Estimated by a model fitted to DFT

At the ML-estimated HSE06 level, a complex of In on the Hf site and La at a Hf site in monoclinic HfO2 (P21/c) shows a binding energy at E_F = mid-gap of -0.06 eV.